Neither calculated nor measured, every value below is a machine-learned model's estimate of what the named method would find. Some random noise has been added.

ML-estimated HSE06 predicts the interstitial-to-cluster binding energy for a vacancy whose nearest neighbours include two Zn in diamond-cubic Ge (No. 227) after capturing cobalt at an interstitial site (remark: all defects neutral) to be 2.3 eV.
When the Cu_i defect at the Ge (111) face beneath a layer of Ti2Ga3 (relaxed from COD 1522704) (remark: an idealized interface) is treated with ML-estimated r2SCAN, the interface segregation energy (referenced to the dopant inside the semiconductor, negative if the best interface site attracts it) is -2.0 eV.
In the case of the Ga (010)/fluorite-structured NiSi2 (110) boundary decorated with silicon impurities at 7.8e14 cm⁻² (remark: not checked against measurements), the work of separation from ML-estimated r2SCAN is 1.6 J m-2.
If you need the pair binding energy for neutral pair from neutral constituents (energy cost of separating the pair) for Se_O–Alᵢ in monoclinic HfO₂ (P2₁/c), ML-estimated HSE06 gives 0.0 eV.
Next is the B interstitial complexed with the Li interstitial in cubic CdTe, where ML-estimated HSE06 puts the binding energy (positive if they attract) (between neutral defects) at 1.2 eV.
